Within ML-r2SCAN, Dy₂CoSn₂ (space group No. 12) (remark: probably metallic, and in good metals electrons carry most of the heat) is found to have a minimum lattice contribution to the thermal conductivity of 0.580 W/(m·K). Within ML-r2SCAN, Sc₂TaN₂ (space group No. 15) (remark: probably metallic, and in good metals electrons carry most of the heat) is found to have a minimum lattice contribution to the thermal conductivity of 1.48 W/(m·K). Within ML-r2SCAN, Cu2Ni11O13 (space group C2/m) is found to have a minimum lattice contribution to the thermal conductivity of 1.81 W/(m·K). Sr5Sb4 (space group Cmce) was studied in ML-r2SCAN+rVV10, where its minimum lattice contribution to the thermal conductivity equals 0.401 W/(m·K). Within ML-r2SCAN, Sc3Hf5N8 (space group P1) (remark: probably metallic, and in good metals electrons carry most of the heat) is found to have a minimum lattice contribution to the thermal conductivity of 1.68 W/(m·K). MgNiAl₉ (space group No. 194) was studied in ML-r2SCAN (remark: probably metallic, and in good metals electrons carry most of the heat), where its minimum lattice contribution to the thermal conductivity equals 1.16 W/(m·K). Within ML-r2SCAN, Nb₂CrFe₆B₁₆ (space group No. 31) (remark: probably metallic, and in good metals electrons carry most of the heat) is found to have a minimum lattice contribution to the thermal conductivity of 2.91 W/(m·K). Sc₃CuSi₃ (space group No. 12) was studied in ML-r2SCAN (remark: probably metallic, and in good metals electrons carry most of the heat), where its minimum lattice contribution to the thermal conductivity equals 1.35 W/(m·K). Within ML-r2SCAN, Sr₂WO₅ (space group No. 62) is found to have a minimum lattice contribution to the thermal conductivity of 1.07 W/(m·K). Sc₂MoMn (space group No. 99) was studied in ML-r2SCAN (remark: probably metallic, and in good metals electrons carry most of the heat), where its minimum lattice contribution to the thermal conductivity equals 0.824 W/(m·K). Within ML-r2SCAN, NaInGeO₄ (space group No. 62) is found to have a minimum lattice contribution to the thermal conductivity of 1.24 W/(m·K). Within ML-r2SCAN, MgRu₂Bi (space group No. 139) (remark: probably metallic, and in good metals electrons carry most of the heat) is found to have a minimum lattice contribution to the thermal conductivity of 0.86 W/(m·K). Within ML-r2SCAN, La₂Co₂Si₂N (space group No. 12) (remark: probably metallic, and in good metals electrons carry most of the heat) is found to have a minimum lattice contribution to the thermal conductivity of 0.93 W/(m·K). Within ML-r2SCAN, BaY₁₄Ca (space group No. 123) (remark: probably metallic, and in good metals electrons carry most of the heat) is found to have a minimum lattice contribution to the thermal conductivity of 0.408 W/(m·K). Within ML-r2SCAN, Ta6Zn5W (space group Immm) (remark: probably metallic, and in good metals electrons carry most of the heat) is found to have a minimum lattice contribution to the thermal conductivity of 0.764 W/(m·K). Within ML-r2SCAN, Fe3CuB2 (space group Fmm2) (remark: probably metallic, and in good metals electrons carry most of the heat) is found to have a minimum lattice contribution to the thermal conductivity of 1.93 W/(m·K). Sr2Ir4SnP3 (space group P-4m2) was studied in ML-r2SCAN (remark: probably metallic, and in good metals electrons carry most of the heat), where its minimum lattice contribution to the thermal conductivity equals 0.772 W/(m·K). LaY4Ag (space group P4/mmm) was studied in ML-r2SCAN (remark: probably metallic, and in good metals electrons carry most of the heat), where its minimum lattice contribution to the thermal conductivity equals 0.448 W/(m·K). MgZrRh (space group No. 129) was studied in ML-r2SCAN (remark: probably metallic, and in good metals electrons carry most of the heat), where its minimum lattice contribution to the thermal conductivity equals 0.84 W/(m·K). Y₂Mg₃Sc₁₆Ga₈Pt₃ (space group No. 3) was studied in ML-r2SCAN (remark: probably metallic, and in good metals electrons carry most of the heat), where its minimum lattice contribution to the thermal conductivity equals 0.811 W/(m·K). Within ML-r2SCAN, YPdZn (space group No. 189) (remark: probably metallic, and in good metals electrons carry most of the heat) is found to have a minimum lattice contribution to the thermal conductivity of 0.607 W/(m·K). Within ML-r2SCAN+rVV10, silver hexaselenohypodiphosphate (Ag₂PSe₃) (space group No. 71) (remark: probably metallic, and in good metals electrons carry most of the heat) is found to have a minimum lattice contribution to the thermal conductivity of 0.466 W/(m·K). Within ML-r2SCAN, Sc2VPdCu2Al3 (space group I4/mmm) (remark: probably metallic, and in good metals electrons carry most of the heat) is found to have a minimum lattice contribution to the thermal conductivity of 1.11 W/(m·K). Within ML-r2SCAN, LaV₅ (space group No. 191) (remark: probably metallic, and in good metals electrons carry most of the heat) is found to have a minimum lattice contribution to the thermal conductivity of 0.733 W/(m·K).